ML estimates (not simulated directly).

1. YPd6In (R-3m): ML-r²SCAN enthalpy of formation -0.64 eV/atom
2. CaY4Mg5 (P4/mmm): ML-r²SCAN enthalpy of formation -0.09 eV/atom
3. CsBiCdBr6 (P312): ML-r2SCAN+rVV10 enthalpy of formation -1.17 eV/atom
4. Fe21Rh7Ir6 (R-3): ML-r²SCAN enthalpy of formation -0.13 eV/atom